# Estimates from a network trained on simulations for real and hypothetical materials

Crystal; Symmetry; Case; Theory; Remark; Result
NpK4O5; #2; -; ML-r²SCAN; -; estimated band gap 2.11 eV
Cs6U5O23P2; #14; -; ML-r²SCAN; -; formation energy from the elements -2.99 eV per atom
Ir3Ba on amorphous HfSiO4; -; -; ML-r²SCAN; "a learned potential made the glass; this method failed a lab check"; metal gate effective work function 3.74 eV
CaSi/a-ZrO2, with 7 O/nm² at the interface; -; -; ML-r²SCAN; "a learned potential made the glass; this method failed a lab check"; metal gate effective work function 3.58 eV
In0.5Al0.1875Ga0.3125As/InP heterostructure, coherently strained to (001)-oriented In0.5625Al0.4375As; -; -; ML-HSE06 + spin-orbit coupling; this method failed a lab check; conduction band discontinuity ΔEc (positive if higher in InP) 0.13 eV
SnMgN2; #29; -; ML-r²SCAN; without LO-TO splitting; maximum zone-center phonon frequency (no LO-TO splitting) 670 cm⁻¹
K4SrBr6; R-3c; -; ML-r²SCAN+rVV10; -; compression modulus 16.1 GPa
HfLu/a-SiO2; -; -; ML-r²SCAN; "a learned potential made the glass; this method failed a lab check"; metal gate effective work function 3.34 eV
RbZn2(BO3)Cl2; R32; Se on Cl's site; ML-r²SCAN with HSE06 band edges; further charges may be stable; (0/-) CTL above the VBM 3.10 eV
Cr2O3; R-3c; O migration by the interstitial mechanism, path: the easiest; ML-r²SCAN+U on a learned potential's paths; -; diffusion barrier 1.02 eV
GeNbIrO5N; #9; -; ML-r²SCANh; -; static εr 22.2
amorphous Zr21.2Sr10Mg4.2Y3.1O61.4; -; -; ML-r²SCAN; a learned potential made the glass; static k value 18.5
Zr(0001) on LiYF4(101) (scheelite type); -; -; ML-r²SCAN+rVV10; this method failed a lab check; W_sep 0.92 J/m2
ReZrSr2O6; #14; neutral oxygen vacancy (V_O), μ_O at the O-rich limit; ML-r²SCAN; -; E_form 5.69 eV
Ru4PdCu8Hf4Y3; #164; -; ML-r²SCAN; -; shear modulus 52 GPa
InxGa1−xAs (x = 0.125)/Si1−xGex (x = 0.96875) heterostructure, coherently strained to (001)-oriented Zn0.9375Cd0.0625Se; -; -; ML-HSE06 + spin-orbit coupling; this method failed a lab check; valence band discontinuity ΔEv (positive if higher in In0.125Ga0.875As) -0.54 eV
(100) SnZrSrBaO6 surface; #216; -; ML-r²SCAN; -; specific surface energy 1.23 J/m2
amorphous GeAsSe (atomic ratio Ge:As:Se = 14:53:33); -; -; an ML model of a learned potential; -; specific mass 4.40 g/cm3
(0001) Sb2SSe2 surface; #166; from the bulk band edges; ML-HSE06; -; ionisation energy 5.39 eV
amorphous Si46Ni32Li22 oxide; -; -; ML-r²SCAN+rVV10; a learned potential made the glass; ΔE_form -2.56 eV per atom
MoZn3O6; #14; -; ML-r²SCAN+U; -; estimated band gap 2.13 eV
TlAl3Sc7B21O48; #14; -; ML-HSE06; -; estimated band gap 4.54 eV
(101) Ta2Zn4O9 surface; #14; -; ML-r²SCAN; -; ionisation energy 6.71 eV
SiGe; F-43m; Ge and Si on each other's sites, charge: 0; ML-r²SCAN; -; E_f (close antisite pair) -0.02 eV